# Output of a DFT surrogate (not simulated directly)

Crystal; Space group; Method; Energy of formation [eV/atom]
B2 In1 Lu1 O6; R-3; ML-r2SCAN; -2.82
Mo1 O12 P3 Pr1; R-3; ML-r2SCAN; -2.55
Sc4CoTe; P21/m; ML-r2SCAN; -0.52
Ba2 In5 Mg12; R-3m; ML-PBEsol; -0.18